c-BN (100)/Bi2Te2Se (0001) interface by ML-r²SCAN+rVV10 (remark: this method failed a lab check) -> separation work 0.34 J/m^2